Estimates for ideal, clean interfaces

According to ML-estimated r2SCAN+rVV10, monoclinic CoGe(100) on α-Bi₂Ti₄O₁₁(100) (remark: this method failed a lab check: work of separation) has a work of separation of 0.51 J/m².
According to ML-estimated r2SCAN+rVV10, Fm-3m NbN(100) on P-4m2 HgCdTe2(100) [zincblende (110)] (remark: this method failed a lab check: work of separation) has a work of separation of 0.94 J/m².
At the ML-estimated r2SCAN+rVV10 level, orthorhombic MoGe₂(101) on tetragonal MoO₂(001) shows a work of separation of 2.06 J/m².
At the ML-estimated r2SCAN+rVV10 level, body-centered cubic Nb(110) on cubic Si(111) (remark: this method failed a lab check: work of separation) shows a work of separation of 3.71 J/m².
At the ML-estimated r2SCAN+rVV10 level, hexagonal Pt₂B(0001) on hexagonal NiSb(10-10) shows a work of separation of 2.34 J/m².
At the ML-estimated r2SCAN+rVV10 level, P63mc InN(10-10) on Fm-3m K2PtCl6(111) shows a work of separation of 0.77 J/m².
At the ML-estimated r2SCAN+rVV10 level, hexagonal Mg(10-10) on hexagonal WC(10-11) shows a work of separation of 2.57 J/m².
According to ML-estimated r2SCAN+rVV10, trigonal ZrS₂(0001) on cubic CeO₂(111) has a work of separation of 0.49 J/m².
At the ML-estimated r2SCAN+rVV10 level, Pm-3m YAg(111) on Fm-3m Cu(110) shows a work of separation of 2.67 J/m².
According to ML-estimated r2SCAN+rVV10, a film of RuAl(110) on V₂O₅(001) (shcherbinaite type) (remark: this method failed a lab check: a work of adhesion's change between two substrates) has a work of separation of 1.37 J/m².
According to ML-estimated r2SCAN+rVV10, hexagonal Nb₃Se₄(10-10) on rhombohedral PdCoO₂(01-12) has a work of separation of 1.44 J/m².
According to ML-estimated r2SCAN+rVV10, trigonal ZrTe₂(0001) on trigonal MgO₂H₂(0001) (remark: this method failed a lab check: work of separation) has a work of separation of 0.25 J/m².
According to ML-estimated r2SCAN+rVV10, rhombohedral Ca₂AsI(0001) on TiO₂(100) [P4₂/mnm] has a work of separation of 0.24 J/m².
At the ML-estimated r2SCAN+rVV10 level, hexagonal Re(10-10) on α-B₆O(0001) (remark: this method failed a lab check: work of separation) shows a work of separation of 4.84 J/m².
According to ML-estimated r2SCAN+rVV10, fcc Cu(111) on cubic SrCl₂(110) (remark: this method failed a lab check: work of separation) has a work of separation of 0.46 J/m².
At the ML-estimated r2SCAN+rVV10 level, hexagonal NbN(10-10) on tetragonal CdZnTe₂(001) [zincblende (100)] (remark: this method failed a lab check: work of separation) shows a work of separation of 0.46 J/m².